# Learned estimates of DFT results for possibly hypothetical materials

We ran ML-r²SCAN with spin–orbit coupling on CaNaAsO4 (space group #62) and found that its valence-band spin-splitting constant is 0.0000 eV Å.
We ran ML-r²SCAN on AlGa4Mg3Zn2 (space group #115) and found that its mean ε2 over 800–2500 nm (interband only, no Drude term) is 40.2.